Rough figures, taken from calculations and perturbed at random.

What does approximate r2SCAN give for the highest solute-jump saddle-point energy Esp of vacancy-mediated Fe diffusion on the Al sublattice in zinc-blende AlAs (q = -3, unpaired electrons: 5)? about 1.07 eV.
What does approximate HSE06 give for the segregation energy relative to bulk germanium of the Si0.5Ge0.5/Ge(001) heterojunction with an interfacial Ge or Si atom replaced by B (1.55×10¹⁴ per cm²) (remark: the alloy is an ordered stand-in)? -0.02 eV.
[approximate r2SCAN] The unrelaxed work of adhesion for crystalline Nb3YC4 on amorphous HfSiO4 (remark: a learned potential made the glass) is 1.2 J/m².
In this work, the E_bind for (La_Hf–N_O)• from La_Hf′ + N_O•• (> 0 is attractive) for a La-on-Hf substitution adjacent to a N-on-O substitution in m-HfO2 (remark: La_Hf–N_O(+1) has rearranged away from the named sites; the host may rearrange around La_Hf–N_O(+1)) at the approximate PBE0 level is 0.9 eV.
Checked the approximate r2SCAN E_bind for (Mg_Zn–O_i)• from Mg_Zn× + O_i• (> 0 is attractive) for a Mg-on-Zn substitution adjacent to the O self-interstitial in InGaZnO4 (indium gallium zinc oxide) (P2/m, #10, an ordered alloy) and got -0.04 eV.
Turning to sample 1 of an amorphous Co0.50Si0.50 contact on Si with the C dopant next to 3 Si at void site 1 of the film, the approximate r2SCAN (Ansatz, on VASP's structure) change in electron Schottky barrier height amounts to about -0.10 eV.
We report the approximate r2SCAN free energy of grain boundary segregation for W alloyed with Ag (T = 800 K) as -1.5 eV.
Using approximate r2SCAN, we find that the energy of the substitutional solute deep inside the Si region, relative to the primary interface site for substitutional Sn on the Si site at the GaP/Si(001) interface (1.69×10¹⁴ per cm²) is 0.08 eV.
With approximate HSE06, the E_bind for neutral pair from neutral constituents (> 0 is attractive) for a Si-on-Zn substitution adjacent to a Sn-on-Zn substitution in wurtzite ZnO is 0.5 eV.
In the approximate r2SCAN (VASP, unrelaxed) description of As for Ge in plane 3 (site 1, with 4 Ge as neighbours) at a contact of amorphous Ti0.50Ge0.50 on Ge, sample 2, the segregation energy E_seg from the bulk is -0.52 eV.
The approximate r2SCAN value of the highest solute-jump saddle-point energy Esp for vacancy-mediated Be diffusion on the In sublattice in zinc-blende InP (q = -4) (remark: The guest and the vacancy have formal charges of one sign, so they may repel, and be kept together only by the definition) is about 2.4 eV.
For the ΔEc (WTeSe relative to ZrSe2) for the WTeSe/ZrSe2 vdW heterojunction, the approximate r2SCAN+rVV10 with HSE06 band edges value is about 0.8 eV.
Note that the approximate HSE06 E_bind for neutral pair from neutral constituents (> 0 is attractive) for an Al-on-Si substitution adjacent to an interstitial H atom in zinc-blende SiC (remark: Al_Si(0) may not be converged) is about 3.1 eV.
Within the approximate HSE06 approximation, the transition level (2−/4−) below Ec for a Ca-on-Hf substitution adjacent to a Ca-on-Hf substitution in monoclinic HfO2 (P21/c, #14) (remark: the host may rearrange around Ca_Hf–Ca_Hf(-2)) takes the value about 3.7 eV.
The approximate PBE0 value of the transition level (4+/2+) above Ev for a C-on-O substitution adjacent to a C-on-O substitution in α-Al2O3 (R-3c, #167) (remark: C_O–C_O(+4) may not be converged; the host may rearrange around C_O–C_O(+4); a level of C_O–C_O may be missing) is 2.35 eV.
The table lists the approximate HSE06 transition level (1−/3−) below Ec for a N-on-O substitution adjacent to a Sn-on-Hf substitution in m-HfO2 (remark: some electrons of N_O–Sn_Hf(-3) may be the host's own) as 0.66 eV.
Method: approximate r2SCAN; property: transition level (0/2−) above Ev; structure: a C-on-N substitution adjacent to a Ge-on-Al substitution in wurtzite AlN (P63mc, #186); value: about 4.83 eV.
